Learned estimates of DFT results for real and hypothetical materials (not calculations).

Q: What does ML-DFT (r2SCAN) give for Ca$_{3}$BiO$_{3}$Cl$_{3}$ (Pnma, No. 62)?
A: The K/G is 2.62.

Task: estimate the ML-r²SCAN+rVV10 result for Hg$_{3}$ZrTe$_{2}$Br$_{6}$ (Immm, No. 71).
Answer: K/G 2.43